Task: estimate the ML-r2SCAN result for BaSrSn2Se3S (P21).
Answer: K_0 29.2 GPa

Q: What does ML-r2SCAN give for Al in dilute solid solution in niobium metal (Nb)?
A: The solution energy relative to the elemental solute is -0.75 eV.

Q: What does ML-r2SCAN give for BiNi5Y12 (Immm, no. 71)?
A: The G-modulus is 24.9 GPa.

Task: estimate the ML-r2SCAN result for W3Cd on top of a-HfO2 (remark: a learned potential made the glass).
Answer: unrelaxed work of adhesion 1.32 J/m2

Task: estimate the ML-r2SCAN result for Ca4SrZn (P4/mmm, no. 123).
Answer: K_0 19.4 GPa

Task: estimate the ML-HSE06 result for H_{i} in Pb3Ra2Se8 (C2/m, no. 12) (remark: further charges may be stable).
Answer: (0/-) defect level above the top of the valence band 0.98 eV

Task: estimate the ML-r2SCAN+rVV10 result for Li8P2S(0001) (R-3m, no. 166).
Answer: surface formation energy 0.52 J/m2

Task: estimate the ML-r2SCAN with HSE06's shift result for amorphous Se-Te-As (34 at.% Te and 4 at.% As, balance Se) (remark: a learned potential made the glass; this method failed a lab check).
Answer: estimated Tauc optical gap 0.89 eV

Task: estimate the ML-HSE06 result for Cd2CeCs4O12V2Zn(110) (P-1, no. 2) (from the bulk band edges).
Answer: IP 5.53 eV

Q: What does ML-r2SCAN give for the ZrGe2/CdZnTe2(110) metal-semiconductor junction?
A: The interfacial energy per unit area (γ_int) is 0.57 J/m2.

Task: estimate the ML-r2SCAN+rVV10 result for two-layer AgC3NH4I (remark: this method failed a lab check).
Answer: work of adhesion (W_ad) 0.249 J/m2

Task: estimate the ML-r2SCAN result for amorphous SiO2/HfO2 with an oxide layer of 50% Ag and 50% Ge (remark: a learned potential made the glass; this method failed a lab check; the HfO2 is largely crystalline).
Answer: V_th shift -0.710 V